Machine-learning estimates, not calculations

Compound & Method & Remark & Work of separation [J m-2] \\
\hline
Pt2Si(101) [I4/mmm] on top of Mo3Si(100) [Pm-3n] & surrogate r2SCAN+rVV10 & - & 3.8 \\
MgCl2(0001) [P-3m1] on top of MgB7(001) [Imma] & surrogate r2SCAN+rVV10 & - & 0.3 \\
Sr(111) on ZnWO4(010) (wolframite structure) & surrogate r2SCAN+rVV10 & this method failed a lab check: a work of adhesion's change between two substrates & 1.6 \\
Pm-3m TiTc(100) on R-3m PtCoO2(11-20) & surrogate r2SCAN+rVV10 & - & 3.9 \\
Pm-3m LaCd(100) on I41/amd Mo2N(101) & surrogate r2SCAN+rVV10 & - & 3.3 \\
Pm-3m TbHg(100) on P63/mmc YSF(10-10) & surrogate r2SCAN+rVV10 & this method failed a lab check: work of separation & 1.4 \\
Pmmn Cu3Sn(021) on Pm-3m FeRh(110) & surrogate r2SCAN+rVV10 & - & 3 \\
Pm-3m YbHg(100) on Fm-3m ZrB12(100) & surrogate r2SCAN+rVV10 & - & 3 \\